{"compound": "tetragonal CuNi9Rh2", "space_group": "P4/mmm, no. 123", "method": "ML-r²SCAN", "plasma frequency [eV]": 5.57}
{"compound": "monoclinic ordered Mg1.5Zn3.5Au2", "space_group": "C2/m, no. 12", "method": "ML-r²SCAN", "plasma frequency [eV]": 6.07}
{"compound": "orthorhombic In3La3Sn8", "space_group": "Immm, no. 71", "method": "ML-r²SCAN", "plasma frequency [eV]": 3.78}
{"compound": "MgZr3Zn4", "space_group": "Pmmm", "method": "ML-r²SCAN", "plasma frequency [eV]": 2.69}
{"compound": "orthorhombic AuNiY2", "space_group": "Pmm2, no. 25", "method": "ML-r²SCAN", "plasma frequency [eV]": 4.05}
{"compound": "BaPdCu2Sn", "space_group": "I4mm", "method": "ML-r²SCAN", "plasma frequency [eV]": 4.46}
{"compound": "orthorhombic Mg5Sn6", "space_group": "Immm, no. 71", "method": "ML-r²SCAN", "plasma frequency [eV]": 6.84}
{"compound": "orthorhombic CuMgSr", "space_group": "Immm, no. 71", "method": "ML-r²SCAN", "plasma frequency [eV]": 4.46}
{"compound": "Ti4TaAl3", "space_group": "Pmmm", "method": "ML-r²SCAN", "plasma frequency [eV]": 2.53}
{"compound": "orthorhombic Hf2Rh5Sb", "space_group": "Pbam, no. 55", "method": "ML-r²SCAN", "plasma frequency [eV]": 1.20}
{"compound": "Sr3Sc3SbPO3", "space_group": "I-43m", "method": "ML-r²SCAN", "plasma frequency [eV]": 1.68}
{"compound": "Ti3CNS", "space_group": "P-3m1", "method": "ML-r²SCAN", "plasma frequency [eV]": 2.92}
{"compound": "orthorhombic InNi2Pb9RuSr3", "space_group": "Immm, no. 71", "method": "ML-r²SCAN", "plasma frequency [eV]": 2.73}
{"compound": "tetragonal FeSiY", "space_group": "P4/nmm, no. 129", "method": "ML-r²SCAN", "plasma frequency [eV]": 2.33}
{"compound": "Co7Zn3", "space_group": "C2/m", "method": "ML-r²SCAN", "plasma frequency [eV]": 6.04}
{"compound": "rhombohedral Bi7PdTa9", "space_group": "R-3m, no. 166", "method": "ML-r²SCAN", "plasma frequency [eV]": 2.66}